melt-quenched amorphous Ga9Si3Sb4S84 by an ML model of a learned potential -> mass density ρ_m 2.38 g/cm³
melt-quenched amorphous (Sc2O3)0.325(SiO2)0.543(TiO2)0.132 by an ML model of a learned potential -> mass density ρ_m 3.10 g/cm³
melt-quenched amorphous (SiO2)0.883(Y2O3)0.117 by an ML model of a learned potential -> mass density ρ_m 2.77 g/cm³
melt-quenched amorphous (SrO)0.58(SiO2)0.383(Al2O3)0.036 by an ML model of a learned potential -> mass density ρ_m 3.74 g/cm³
amorphous Si49La44Sc7 oxide by an ML model of a learned potential -> mass density ρ_m 4.40 g/cm³
melt-quenched amorphous Ga5Si8As28Se59 by an ML model of a learned potential -> mass density ρ_m 4.01 g/cm³
amorphous Ge65Al29Sr6 oxynitride with 7% N by an ML model of a learned potential -> mass density ρ_m 3.46 g/cm³
melt-quenched amorphous (Al2O3)0.477(SrO)0.328(Sc2O3)0.086(SiO2)0.109 by an ML model of a learned potential -> mass density ρ_m 3.31 g/cm³
melt-quenched amorphous Ge13As27Sb9Te42Se9 by an ML model of a learned potential -> mass density ρ_m 5.21 g/cm³
amorphous Ge30Sb9Se61 by an ML model of a learned potential -> mass density ρ_m 4.47 g/cm³
amorphous Si96Sc4 oxide by an ML model of a learned potential -> mass density ρ_m 2.21 g/cm³
melt-quenched amorphous Al6Ge32Sb4Se17S41 by an ML model of a learned potential -> mass density ρ_m 3.58 g/cm³